Please note that all values here are machine-learned estimates of the indicated method's results, not actual calculations or measurements. Some random noise has been added.

For reference, the ML-predicted HSE06 binding energy (drop in energy from two distant neutral defects to one neutral pair) for tetragonal SrTiO3 containing a single O interstitial and Si at a site normally held by Sr as nearest neighbours is 5.18 eV.
The ML-predicted HSE06 prediction for the binding energy (drop in energy from two distant neutral defects to one neutral pair) of the H_i defect next to Mg substituting for Si in orthorhombic Si2N2O is 4.8 eV.
For the Re_Al substitutional defect as a nearest neighbour of an interstitial B atom in Al2O3 (C2/m), the binding energy (separated minus paired, all defects neutral) expected from ML-predicted HSE06 is about 2.35 eV.
Question: For an interstitial Al atom as a nearest neighbour of an extra Al atom between lattice sites in zinc-blende GaSb, what is the binding energy (cost of moving the two defects far apart, all species neutral) in ML-predicted HSE06? Answer: 0.6 eV.
